Surrogate-model predictions for materials that may not exist (not calculations):

Q: What does ML-r²SCAN give for amorphous Ni58Zr23Ti19 (remark: a learned potential made the glass)?
A: The density is 7.46 g/cm³.

Q: What does ML-r2SCAN+rVV10 give for amorphous Ti85Mg15 oxynitride with 30% N (remark: a learned potential made the glass)?
A: The density is 3.99 g/cm³.

Task: estimate the ML-r2SCAN+rVV10 result for a-Zn₀.₃₅In₀.₃₄Sn₀.₃₁O₁.₄₈ (remark: a learned potential made the glass).
Answer: density 6.47 g/cm³

Q: What does ML-r²SCAN give for amorphous W79Nb21 (remark: a learned potential made the glass)?
A: The density is 15.89 g/cm³.

Q: What does ML-r²SCAN give for Ir₉Ni₃₀P₈W₅₃ metallic glass (remark: a learned potential made the glass)?
A: The density is 15.93 g/cm³.

Task: estimate the ML-r2SCAN+rVV10 result for amorphous Al16Sb25Se59 (remark: a learned potential made the glass).
Answer: density 4.70 g/cm³

Task: estimate the ML-r2SCAN+rVV10 result for a-Si₀.₄₉B₀.₃₆Al₀.₁₅O₁.₇₄₅ (remark: a learned potential made the glass).
Answer: density 2.13 g/cm³

Q: What does ML-r2SCAN+rVV10 give for amorphous Hf80Au20 oxynitride with 46% N (remark: a learned potential made the glass)?
A: The density is 10.17 g/cm³.

Task: estimate the ML-r2SCAN+rVV10 result for amorphous Hf64Ca32Si4 oxide (remark: a learned potential made the glass).
Answer: density 7.23 g/cm³

Q: What does ML-r2SCAN+rVV10 give for amorphous B61Al26Si13 oxide (remark: a learned potential made the glass)?
A: The density is 2.12 g/cm³.

Q: What does ML-r2SCAN+rVV10 give for a-La₀.₄₃Hf₀.₃₄Zr₀.₂₃OxNy (N/(N+O) = 0.65) (remark: a learned potential made the glass)?
A: The density is 7.17 g/cm³.

Task: estimate the ML-r2SCAN+rVV10 result for a-Y₀.₅₂Nb₀.₄₈OxNy (N/(N+O) = 0.58) (remark: a learned potential made the glass).
Answer: density 5.30 g/cm³

Task: estimate the ML-r2SCAN+rVV10 result for a-Sb₄₉Se₁₉Te₃₂ (remark: a learned potential made the glass).
Answer: density 5.76 g/cm³

Task: estimate the ML-r2SCAN+rVV10 result for a-Si₀.₄₉Te₀.₂₇Lu₀.₁₈Ba₀.₀₆O₁.₈₅ (remark: a learned potential made the glass).
Answer: density 4.57 g/cm³

Q: What does ML-r2SCAN+rVV10 give for a-Si₀.₈₄Al₀.₁₆O₁.₉₂ (remark: a learned potential made the glass)?
A: The density is 2.28 g/cm³.

Q: What does ML-r2SCAN+rVV10 give for a-Hf₀.₇₉Ti₀.₁₂Ta₀.₀₉O₂.₀₄₅ (remark: a learned potential made the glass)?
A: The density is 8.77 g/cm³.

Q: What does ML-r2SCAN+rVV10 give for a-Al₀.₆₈Si₀.₁₆Bi₀.₁₆O₁.₅₈ (remark: a learned potential made the glass)?
A: The density is 4.19 g/cm³.

Task: estimate the ML-r2SCAN+rVV10 result for a-As₇Ga₃₇Ge₁₆Se₄₀ (remark: a learned potential made the glass).
Answer: density 4.97 g/cm³

Q: What does ML-r2SCAN+rVV10 give for a-Ge₆₀S₃Te₃₇ (remark: a learned potential made the glass)?
A: The density is 5.39 g/cm³.

Q: What does ML-r2SCAN+rVV10 give for a-Hf₀.₃₇Ti₀.₂₆Al₀.₁₉La₀.₁₈O₁.₈₁₅ (remark: a learned potential made the glass)?
A: The density is 6.47 g/cm³.

Task: estimate the ML-r2SCAN+rVV10 result for amorphous Si96Ti4 oxide (remark: a learned potential made the glass).
Answer: density 2.24 g/cm³

Q: What does ML-r2SCAN+rVV10 give for a-Te₀.₆₅Ti₀.₂Hf₀.₁₅O₂ (remark: a learned potential made the glass)?
A: The density is 5.71 g/cm³.

Task: estimate the ML-r²SCAN result for B₁₃Co₆₅Si₆Ti₁₆ metallic glass (remark: a learned potential made the glass).
Answer: density 7.47 g/cm³

Q: What does ML-r2SCAN+rVV10 give for a-Si₀.₆Ge₀.₄ (remark: a learned potential made the glass)?
A: The density is 4.29 g/cm³.

Q: What does ML-r2SCAN+rVV10 give for a-Al₀.₈₂Y₀.₁Si₀.₀₈O₁.₅₄ (remark: a learned potential made the glass)?
A: The density is 3.35 g/cm³.

Task: estimate the ML-r2SCAN+rVV10 result for a-Sb₃₂Se₄₆Te₂₂ (remark: a learned potential made the glass).
Answer: density 5.39 g/cm³

Q: What does ML-r2SCAN+rVV10 give for Sc₈₁Si₁₉ metallic glass (remark: a learned potential made the glass)?
A: The density is 3.10 g/cm³.

Q: What does ML-r2SCAN+rVV10 give for amorphous Y66Al34 oxide (remark: a learned potential made the glass)?
A: The density is 4.57 g/cm³.

Q: What does ML-r2SCAN+rVV10 give for amorphous In36Se55S6Te3 (remark: a learned potential made the glass)?
A: The density is 5.41 g/cm³.

Task: estimate the ML-r2SCAN+rVV10 result for amorphous Al48B21Nb17Ti14 oxide (remark: a learned potential made the glass).
Answer: density 3.41 g/cm³

Q: What does ML-r2SCAN+rVV10 give for amorphous La55B45 oxide (remark: a learned potential made the glass)?
A: The density is 5.08 g/cm³.

Task: estimate the ML-r2SCAN+rVV10 result for a-Hf₀.₇₇W₀.₂₃O₂.₂₃ (remark: a learned potential made the glass).
Answer: density 8.29 g/cm³